Meanwhile, the ML-estimated static dielectric constant of DyZrTaO6 is 21.0.
Meanwhile, the ML-estimated total thermal conductivity of Ca2.88Mn0.03Al1.88Ga0.12Fe0.09Si3O12 is 0.13 W/(cm K).
Example 2.3. CrH2O2 has an ML-estimated refractive index of 1.9.
Near room temperature, the ML-estimated bulk modulus B of GaFe4S8 is 74 GPa.
# room-temperature ML-estimated Young's modulus for ZrNbTaTiVC5
value = '406 GPa'
As a reference point, BGd2 has an ML-estimated bulk modulus of 64 GPa.
Ce4Mn5Cu6: ML-estimated volume per atom = 18.28 Å³
At 300 K, InAg1.75Sb5.75Se10.72S0.28 has an ML-estimated band gap of 1.1 electronvolts.
The reference value for the ML-estimated characteristic Debye temperature of Re7Mo3 is 369 kelvins.
Input parameters for Ga2HgTe4 (I-4): ML-estimated volume modulus = 32.3 GPa
Answer: the room-temperature ML-estimated bulk modulus of ErAsO4 is 138 GPa.
Update: Ti2Sn3As3Pd2F33 ML-estimated ΔH_f is -2.51 eV/atom.
For comparison, LiLuO2 has an ML-estimated formation enthalpy of -3.20 eV per atom.
Rb2Gd4Ag4Se9 is associated with an ML-estimated band gap of 2.4 eV.
Typical value at room temperature, ML-estimated band gap of Cs2LiInI6: 2.75 eV
Sr3B7O13F (RT): ML-estimated volume per atom = 11.8 Å³/atom